Surrogate-model predictions for possibly hypothetical materials (not calculations).

| Formula | Method | Remark | Valence band offset ΔEv (positive if lower in the second layer) [eV] |
|---|---|---|---|
| In0.8125Ga0.1875As0.5625P0.4375/Cd0.375Mg0.625S0.625Se0.125Te0.25 heterojunction (substrate: InP(001)) | ML-HSE06+SOC | this method failed a lab check | 0.8 |
| In0.875Ga0.125As0.125P0.875/GaAs on InP(110) | ML-HSE06+SOC | this method failed a lab check | -0.5 |
| InxAl1−xN (x = 0.0625)/In0.0625Al0.375Ga0.5625N heterojunction (substrate: GaN(10−10)) | ML-HSE06+SOC | this method failed a lab check | -0.4 |
| In0.8125Ga0.1875As0.0625P0.9375/In0.25Ga0.75As0.75Sb0.25 heterojunction (substrate: InAs(001)) | ML-HSE06+SOC | this method failed a lab check | -0.5 |
| CdS0.3125Se0.625Te0.0625/GaSb heterojunction (substrate: InP(110)) | ML-HSE06+SOC | this method failed a lab check | -1.6 |
| AlAs0.5625Sb0.4375/In0.75Al0.25As on InP(001) | ML-HSE06+SOC | this method failed a lab check | 0.0 |
| Al0.5Ga0.5As0.25Sb0.75/InAs0.3125P0.6875 on InAs(001) | ML-HSE06+SOC | this method failed a lab check | 0.5 |
| InAs1−xPx (x = 0.5)/Al0.875Ga0.125As0.6875Sb0.3125 heterojunction (substrate: AlAs0.5625P0.4375(001)) | ML-HSE06+SOC | this method failed a lab check | -0.1 |
| InxAl1−xAs (x = 0.1875)/InxGa1−xAs (x = 0.25) heterojunction (substrate: GaP0.1875Sb0.8125(001)) | ML-HSE06+SOC | this method failed a lab check | -0.4 |
| AlxGa1−xSb (x = 0.75)/In0.25Al0.75As0.75Sb0.25 heterojunction (substrate: In0.375Al0.625As(001)) | ML-HSE06+SOC | this method failed a lab check | 0.7 |
| InxGa1−xP (x = 0.4375)/In0.625Al0.0625Ga0.3125As0.625P0.375 heterojunction (substrate: GaAs(001)) | ML-HSE06+SOC | this method failed a lab check | -0.4 |
| Ge/AlAs0.9375Sb0.0625 on InP(001) | ML-HSE06+SOC | this method failed a lab check | 1.0 |
| GaAs1−xPx (x = 0.5)/InxAl1−xP (x = 0.375) heterojunction (substrate: GaAs(001)) | ML-HSE06+SOC | this method failed a lab check | 0.7 |
| Ge/Ge1−xSnx (x = 0.03125) heterojunction (substrate: Si(110)) | ML-HSE06+SOC | this method failed a lab check | -0.1 |
| InxGa1−xP (x = 0.5)/In0.375Al0.625As0.375P0.625 heterojunction (substrate: GaAs(001)) | ML-HSE06+SOC | this method failed a lab check | 0.1 |
| In0.5625Al0.4375As0.4375P0.5625/InxAl1−xP (x = 0.6875) heterojunction (substrate: InP(001)) | ML-HSE06+SOC | this method failed a lab check | 0.1 |
| InxAl1−xAs (x = 0.1875)/InxAl1−xAs (x = 0.25) heterojunction (substrate: GaAs(110)) | ML-HSE06+SOC | this method failed a lab check | -0.1 |
| ZnxCd1−xSe (x = 0.875)/In0.25Al0.5Ga0.25As0.875P0.125 heterojunction (substrate: GaAs(001)) | ML-HSE06+SOC | this method failed a lab check | -0.6 |
| InxGa1−xAs (x = 0.6875)/AlAs1−xSbx (x = 0.5625) heterojunction (substrate: InAs(001)) | ML-HSE06+SOC | this method failed a lab check | 0.1 |
| InxGa1−xAs (x = 0.8125)/InxAl1−xAs (x = 0.5625) heterojunction (substrate: CdSe0.6875Te0.3125(001)) | ML-HSE06+SOC | this method failed a lab check | 0.2 |
| AlAs/In0.5Ga0.5As0.875Sb0.125 heterojunction (substrate: In0.75Al0.25As(001)) | ML-HSE06+SOC | this method failed a lab check | -0.5 |
| InxAl1−xP (x = 0.375)/GaP heterojunction (substrate: GaAs(001)) | ML-HSE06+SOC | this method failed a lab check | -0.5 |
| MgS1−xSex (x = 0.6875)/Al0.25Ga0.75As0.75Sb0.25 heterojunction (substrate: In0.125Ga0.875As(001)) | ML-HSE06+SOC | this method failed a lab check | -2.2 |
| InxGa1−xAs (x = 0.125)/In0.3125Al0.625Ga0.0625As0.5Sb0.5 heterojunction (substrate: GaAs0.875Sb0.125(001)) | ML-HSE06+SOC | this method failed a lab check | -0.4 |